1. BaZrO3(110) grown on GeAsSe(001): ML-r²SCAN+rVV10 with HSE06 band edges ΔEv (BaZrO3 relative to GeAsSe) -0.9 eV